# Learned estimates of DFT results for possibly hypothetical materials (not calculations)

With ML-r²SCAN+rVV10 with HSE06 band edges, we obtain for the body-centered cubic W (100)/cubic Sc2O3 (100) contact, fit 3 (remark: this method failed a lab check) an electron Schottky barrier of 1.31 eV.
Calculations on the tetragonal CoPt (100)/orthorhombic PtF4 (100) contact with ML-r²SCAN+rVV10 with HSE06 band edges (remark: this method failed a lab check) yield an electron Schottky barrier of 1.53 eV.
Calculations on the monoclinic NbTe2 (20-1)/rhombohedral RbLaS2 (10-14) contact with ML-r²SCAN+rVV10 with HSE06 band edges (remark: this method failed a lab check) yield an electron Schottky barrier of 2.67 eV.
With ML-r²SCAN+rVV10 with HSE06 band edges, we obtain for the hexagonal MnBi (10-10)/rock-salt NiO (100) contact, fit 2 (remark: this method failed a lab check) an electron Schottky barrier of 2.97 eV.
With ML-r²SCAN+rVV10 with HSE06 band edges, we obtain for the orthorhombic PdGe (111)/hexagonal CaAgP (10-10) contact (remark: this method failed a lab check) an electron Schottky barrier of 0.12 eV.
Calculations on P-62m TaN(10-10) on P-1 HfZrO4(001) [baddeleyite (001)] with ML-r²SCAN+rVV10 with HSE06 band edges (remark: this method failed a lab check) yield an electron Schottky barrier of 1.30 eV.
Calculations on the orthorhombic SrSn (111)/monoclinic Ga2O3 (100) contact, fit 2 with ML-r²SCAN+rVV10 with HSE06 band edges (remark: this method failed a lab check) yield an electron Schottky barrier of -0.03 eV.
With ML-r²SCAN+rVV10 with HSE06 band edges, we obtain for P63/mmc Ho(10-10) on I4/mmm Sr2TiO4(001) (remark: this method failed a lab check; 4f levels left out) an electron Schottky barrier of -0.09 eV.
Calculations on the tetragonal Mo5Ge3 (100)/chalcopyrite MgGeAs2 (001) contact with ML-r²SCAN+rVV10 with HSE06 band edges (remark: this method failed a lab check) yield an electron Schottky barrier of 0.92 eV.
Calculations on Fm-3m Al(110) on I4/mmm Rb2HgO2(001) with ML-r²SCAN+rVV10 with HSE06 band edges (remark: this method failed a lab check) yield an electron Schottky barrier of 1.62 eV.
With ML-r²SCAN+rVV10 with HSE06 band edges, we obtain for C2/c Cu6Sn5(110) on Pnma YAlO3(100), fit 2 (remark: this method failed a lab check) an electron Schottky barrier of 3.15 eV.
Calculations on C2/m TiO(001) on Fd-3m La2Zr2O7(110) with ML-r²SCAN+rVV10 with HSE06 band edges (remark: this method failed a lab check) yield an electron Schottky barrier of 1.12 eV.
With ML-r²SCAN+rVV10 with HSE06 band edges, we obtain for the rock-salt NbN (100)/tetragonal CdAs2 (110) contact (remark: this method failed a lab check) an electron Schottky barrier of 0.14 eV.
With ML-r²SCAN+rVV10 with HSE06 band edges, we obtain for the MgCu2-type YPt2 (110)/orthorhombic MoO3 (100) contact (remark: this method failed a lab check) an electron Schottky barrier of 0.17 eV.
With ML-r²SCAN+rVV10 with HSE06 band edges, we obtain for the face-centered cubic Al (100)/cubic Bi4Si3O12 (100) contact, fit 4 (remark: this method failed a lab check) an electron Schottky barrier of 1.98 eV.
With ML-r²SCAN+rVV10 with HSE06 band edges, we obtain for Fm-3m Ag(100) on Pnnm FeSe2(101) (remark: this method failed a lab check) an electron Schottky barrier of 1.13 eV.
Calculations on the monoclinic Cu6Sn5 (110)/chalcopyrite AgAlTe2 (101) contact with ML-r²SCAN+rVV10 with HSE06 band edges (remark: this method failed a lab check) yield an electron Schottky barrier of 1.16 eV.
With ML-r²SCAN+rVV10 with HSE06 band edges, we obtain for P63/mmc Ta2GaC(0001) on Pa-3 ZnSe2(110) (remark: this method failed a lab check) an electron Schottky barrier of 0.87 eV.
With ML-r²SCAN+rVV10 with HSE06 band edges, we obtain for the fcc Cu (110)/cubic Li2Se (111) contact, fit 4 (remark: this method failed a lab check) an electron Schottky barrier of 1.24 eV.
With ML-r²SCAN+rVV10 with HSE06 band edges, we obtain for the body-centered cubic V (110)/NaCl-type KI (100) contact (remark: this method failed a lab check) an electron Schottky barrier of 0.71 eV.
With ML-r²SCAN+rVV10 with HSE06 band edges, we obtain for Fm-3m TiN(100) on P-421m AgYTe2(100) (remark: this method failed a lab check) an electron Schottky barrier of 0.43 eV.
Calculations on P-6m2 WN(0001) on I4/mmm Ba4Sb2O(001) with ML-r²SCAN+rVV10 with HSE06 band edges (remark: this method failed a lab check) yield an electron Schottky barrier of 0.14 eV.
With ML-r²SCAN+rVV10 with HSE06 band edges, we obtain for the trigonal ZrTe2 (0001)/CaF2-type UN2 (111) contact (remark: this method failed a lab check) an electron Schottky barrier of 0.63 eV.
Calculations on the monoclinic MoTe2 (001)/cubic ScAuSn (110) contact with ML-r²SCAN+rVV10 with HSE06 band edges (remark: this method failed a lab check) yield an electron Schottky barrier of 0.20 eV.